Estimates, from a fitted model

Columns: ML-estimated bulk modulus K [GPa]; ML-estimated thermal conductivity λ [W m⁻¹ K⁻¹]; ML-estimated shear modulus [GPa]; ML-estimated volume per atom [Å³]
Ba2CeP2O9, 68, 2.6, 33.7, 15.6
Si2FeO, 150, 6.9, 89, 12.1
CoC0.9Si0.1O3 (R-3c), 130, 4.5, 60, 9.5
Ni(AsF6)2 (P-1), 21.5, 2.5, 14.3, 12.7
GdSn1.8Ge0.2 (gadolinium tin germanide) (Cmcm), 62, 12, 35.3, 26
CuAgHS, 53, 0.63, 17.2, 14.7
ZrSiSe4, 34.9, 1.7, 20.8, 25
NiBrF, 34.1, 4.4, 19.6, 17.6
GeZn5 (P6/mmm), 73, 44, 28.7, 16.0
LiCu3(RhO3)2, 136, 4.7, 40.3, 10.9
Ca2Y(NiO2)4, 153, 4.2, 77, 11.1
Pd2FeF6 (palladium iron fluoride), 82, 4.4, 26.0, 13.2
Rh-Re compound Rh0.84Re0.16, 287, 90, 162, 13.8
LaAs2Pd1.2Pt0.8, 109, 15, 41.8, 19.0
SrFe(SiO3)2, 108, 3.1, 54, 12.0
Si0.882Ge0.098W, 255, 16, 140, 14.1
CuMg0.95Mn0.05S2 (copper magnesium manganese sulfide), 72, 3.1, 22.0, 19.6
Gd0.94Ho0.06Pd3B0.35, 147, 19, 49.1, 16.2
MgGeP2, 71, 21, 32.9, 22
Eu4Mn0.6Mg0.4S5 (europium manganese magnesium sulfide) (Cm), 57, 1.6, 31.5, 25
SnGeP, 55, 17, 30.7, 23
TbAlS3, 81, 1.4, 37.6, 20
Al0.8Co6.32Hf0.176Zr0.704 (Pm-3m), 175, 18, 69, 12.5
Rb(KTe)2, 15.8, 0.8, 7.9, 41